Estimated by a model fitted to DFT

hexagonal BN, Al_B-Se_N complex; estimated HSE06 (remark: shallow levels aren't counted); thermodynamic +1/0 level above the valence band 3.57 eV
α-Al2O3, Ga at a site normally held by Al and substitutional Mn on the Al site side by side; ML-HSE06 (remark: shallow levels aren't counted); transition level above valence band (+1/0) 2.21 eV
m-ZrO2, As substituting for O paired with an extra, interstitial Co atom; ML-HSE06 (remark: shallow levels aren't counted); E(+4/+3) − E_VBM 1.87 eV
diamond cubic Si, B_Si substitutional defect and the Ag_Si substitutional defect on neighbouring sites; ML-predicted HSE06 (remark: shallow levels aren't counted); position of the 0/-1 level above the VBM 0.54 eV
monoclinic HfO2 (P21/c), Ti substituting for Hf paired with a W_Hf substitution; estimated HSE06 (remark: shallow levels aren't counted); -2/-3 level relative to the VBM 5.55 eV
alpha-quartz SiO2 (P3221), C at a site normally held by Si directly beside Cr at an interstitial site; ML-predicted HSE06; complex binding energy for total charge 0 1.5 eV
orthorhombic Si2N2O, substitutional Sn on the Si site as a nearest neighbour of a vacancy left by a missing N atom; ML-predicted HSE06; E_B (neutral) 2.02 eV
wurtzite AlN, Fe_Al-Y_Al complex; ML-estimated HSE06; binding energy at E_F = the conduction band's bottom 0.17 eV
SiC (F-43m), Mg migration by the vacancy mechanism, 3C, on Si's site, paired with a vacancy of Si, charge -3; estimated r2SCAN; long-range migration barrier 3.74 eV
rhombohedral LaAlO3, one Y atom in place of a host Al atom and substitutional Hf on the Al site on neighbouring sites; ML-HSE06 (remark: shallow levels aren't counted); E(+2/+1) − E_VBM 0.15 eV
β-Si3N4 (P63/m), complex of Nb in place of one Si atom and a missing N atom; surrogate HSE06 (remark: shallow levels aren't counted); ε(0/-1) above the valence band maximum 3.39 eV
cubic diamond (C), Mg on the C sublattice with the Zn_C substitutional defect as its nearest neighbour; ML-HSE06; binding energy (positive if they attract) (Fermi level at the conduction band's bottom) -1.3 eV
zinc-blende InP, sulfur at a phosphorus site next to zirconium substituting for indium; estimated HSE06 (remark: shallow levels aren't counted); ε(+2/0) above the valence band maximum 1.28 eV
bixbyite In2O3 (Ia-3), substitutional Si on the In sublattice beside S replacing an O atom; ML-HSE06; pair binding energy at total charge +5 0.49 eV
wurtzite GaN, C on N's site next to La on Ga's site; ML-estimated HSE06 (remark: shallow levels aren't counted); energy of the +5/+3 transition above the valence band top 0.23 eV
zinc-blende CdTe, nearest-neighbor pair of the Te vacancy and Si replacing a Cd atom; ML-predicted HSE06 (remark: shallow levels aren't counted); E(+2/0) − E_VBM 1.14 eV
zinc-blende ZnTe, La on the Zn sublattice paired with the Na_i defect at nearest-neighbour distance; surrogate HSE06 (remark: shallow levels aren't counted); +2/0 charge-state transition energy above the VBM 2.14 eV
AlAs, mobile interstitial I, q = +1, zinc-blende; ML-estimated r2SCAN; hopping barrier for long-range diffusion 1.31 eV
crystalline InGaZnO4, with Ga and Zn ordered in rows, nearest-neighbor pair of Re at a Zn site and Mg replacing an In atom; estimated HSE06; charge-conserving binding energy for Mg_In(-1) + Re_Zn(+2) → Mg_In–Re_Zn(+1) 0.66 eV